Machine-learning estimates, not calculations

ML-predicted r2SCAN+rVV10 gives cubic Ir(110) grown on orthorhombic PtGe₂(110) a work of separation per unit area of 3.7 J/m².

ML-predicted r2SCAN+rVV10 predicts that cubic ErSb(100) grown on cubic NaI(100) (remark: this method failed a lab check: work of separation) has a work of separation per unit area of 0.7 J/m².

ML-predicted r2SCAN+rVV10 predicts that cubic HoRh(100) grown on rhombohedral BaGeF₆(101̄0) (remark: this method failed a lab check: work of separation) has a work of separation per unit area of 1.5 J/m².

ML-predicted r2SCAN+rVV10 gives orthorhombic Cr₃C₂(001) grown on cubic Rh₂P(100) a work of separation per unit area of 5.5 J/m².

ML-predicted r2SCAN+rVV10 predicts that cubic NbIr₃(110) grown on cubic YPt₂(100) has a work of separation per unit area of 4.2 J/m².

ML-predicted r2SCAN+rVV10 predicts that cubic Al(111) grown on cubic PrMg(100) has a work of separation per unit area of 2.1 J/m².

ML-predicted r2SCAN+rVV10 predicts that rhombohedral Zr₃O(0001) grown on tetragonal In(101) has a work of separation per unit area of 3 J/m².

ML-predicted r2SCAN+rVV10 predicts that hexagonal Ta₂GaC(0001) grown on tetragonal W₂B(001) has a work of separation per unit area of 6 J/m².